Estimates, from a fitted model

# ML-estimated band-gap energy [eV]; ML-estimated electronic dielectric constant; ML-estimated Debye temperature [K]; ML-estimated bulk modulus B [GPa]
PbB0.85Tm0.15O2I, 3.2 4.4 179 33.0
Nb0.97Na0.03FeO3, 1.0 6.2 478 171
Al2NiS4, 1.5 6.0 346 52
Fe0.08Cu0.92O, 1.5 7.7 361 143
Ge3C2S10, 3.5 4.3 206 12.8
Li0.4Cu1.6ZnSnS4 (I-4), 1.6 6.8 306 64
Cs3Ir2Br3.14I5.86, 1.6 4.3 99.6 12.2
B0.27C8.73H8S, 2.4 3.3 268 8.6